# Approximate values from a learned model for known or invented materials

ML-r2SCAN predicts that a neutral O vacancy in RbBa7Sc4Nb4O24 [P-43m] (O-rich) has an E_f of 0.19 eV.